formula & symmetry & functional & spin polarisation of current [%] \\
\hline
SnIn3Cu8 & R3m & ML-DFT-r2SCAN & 15 \\
Mn2IrAu & Pmm2 & ML-DFT-r2SCAN & 22 \\